Estimates for ideal, clean interfaces

Fm-3m Co2MnAl(100) on Fm-3m LaSb(100) was studied in ML-predicted r²SCAN+rVV10, where its work of separation equals 2.15 J/m².

P-31m InSiTe3(0001) on R-3m Sb2Te3(0001) was studied in ML-predicted r²SCAN+rVV10, where its work of separation equals 0.35 J/m².